Calculated results with some random noise added

{"compound": "4H-SiC", "system": "C_i interstitial", "method": "approximate HSE06", "E(0/-1) − E_VBM [eV]": 2.86}